Estimated by a model fitted to DFT

quartz (silicon dioxide) [P3₂21, trigonal], Naᵢ–Ga_O pair | ML-estimated hybrid DFT (HSE06) (remark: shallow levels aren't counted) | donor level (+/0) above E_v: 3.16 eV
A-type lanthanum(III) oxide, Fᵢ–Be_La pair | ML-predicted hybrid DFT (HSE06) (remark: shallow levels aren't counted) | transition level (0/2-) above E_v: 1.47 eV
SiGe [F-43m], C migration by the interstitial mechanism, ordered zinc-blende, charge -1 | estimated DFT (r2SCAN) | migration barrier: 0.72 eV
monoclinic zirconium oxide, Cᵢ–N_O pair | ML-estimated hybrid DFT (HSE06) | complex binding energy (energy released on pairing) for neutral defects: 2.76 eV
zinc-blende gallium(III) phosphide, migration of the Hf interstitial, charge state +2 | surrogate hybrid DFT (HSE06) | migration barrier: 1.66 eV
HfO2 [P21/c], C migration by the vacancy mechanism, monoclinic, on Hf's site, paired with a vacancy of Hf, charge -4 | estimated DFT (r2SCAN) | migration barrier: 3.7 eV
HfZrO4 [Pc], S on O's site next to interstitial O, an ordered alloy | surrogate hybrid DFT (HSE06) (remark: shallow levels aren't counted) | transition level (6+/4+) above E_v: 0.94 eV
bixbyite indium sesquioxide, Niᵢ–W_In pair | ML-hybrid DFT (HSE06) | complex binding energy (energy released on pairing) for W_In³⁺ + Niᵢ⁺ ⇌ (W_In-Niᵢ)⁴⁺: -1.38 eV
zinc-blende boron nitride, Sr_B–Cd_B pair | ML-predicted hybrid DFT (HSE06) | complex binding energy (energy released on pairing) for Fermi energy at the valence band edge: 1.07 eV
wurtzite gallium(III) nitride [P6₃mc, hexagonal], Liᵢ–Br_N pair | ML-hybrid DFT (HSE06) | complex binding energy (energy released on pairing) for Fermi energy at the valence band edge: -0.78 eV
zinc-blende ZnSe, N_Se–Ca_Zn pair | ML-predicted hybrid DFT (HSE06) | complex binding energy (energy released on pairing) for Fermi energy at the conduction band edge: 0.43 eV
beta-gallia, Hᵢ–Sr_Ga pair | ML-hybrid DFT (HSE06) | complex binding energy (energy released on pairing) for Sr_Ga⁰ + Hᵢ⁺ ⇌ (Sr_Ga-Hᵢ)⁺: 0.47 eV
zinc-blende ZnS, Na_Zn–Al_Zn pair | ML-estimated hybrid DFT (HSE06) | complex binding energy (energy released on pairing) for Al_Zn⁺ + Na_Zn⁻ ⇌ (Al_Zn-Na_Zn)⁰: 0.52 eV
3C-carborundum, migration of the P interstitial, charge state -1 | surrogate DFT (r2SCAN) | migration barrier: 1.61 eV
CaF2 [Fm-3m], Ge migration by the interstitial mechanism, fluorite-type, charge +4 | estimated DFT (r2SCAN) | migration barrier: 2.5 eV
CuAu-I ordered In₀.₅Ga₀.₅As [P-4m2, tetragonal], Naᵢ–Cd_In pair, compositionally ordered alloy | estimated hybrid DFT (HSE06) | complex binding energy (energy released on pairing) for Cd_In⁻ + Naᵢ⁺ ⇌ (Cd_In-Naᵢ)⁰: 0.38 eV